Estimates, from a fitted model

In Zr0.9Ce0.1O2, ML-estimated C13 is 79 GPa.